# Output of a DFT surrogate (not calculations)

We ran ML-r2SCAN on the Pb–Ti antisite pair in PbTi₂SnO₆ in P4/mmm, no. 123 (charge: 0) and found that its E_f (close antisite pair) is 2.49 eV. When the Au–K antisite pair in KAuP₂ in P1̄, no. 2 (charge: 0) is calculated with ML-r2SCAN+rVV10, the E_f (close antisite pair) is 2.10 eV. We ran ML-r2SCAN+rVV10 on the Cd–Mg antisite pair in CdMgTe₂ in P4̄m2, no. 115 (charge: 0) and found that its E_f (close antisite pair) is 0.00 eV. We ran ML-r2SCAN on Sb and Zn on each other's sites in PrZnSbO in P4/nmm (charge: 0) and found that its E_f (close antisite pair) is 3.63 eV. When Cr and Sc on each other's sites in ScCrGe in P-62m (charge: 0) is calculated with ML-r2SCAN, the E_f (close antisite pair) is 1.75 eV. When La and Se on each other's sites in CaLaSe2 in R-3m (charge: 0) is calculated with ML-r2SCAN, the E_f (close antisite pair) is 7.93 eV. When the B–Bi antisite pair in B₆Bi in R3̄m, no. 166 (charge: 0) is calculated with ML-r2SCAN, the E_f (close antisite pair) is 4.99 eV. We ran ML-r2SCAN on Ir and As on each other's sites in Ir5As in P-3m1 (charge: 0) and found that its E_f (close antisite pair) is 0.86 eV.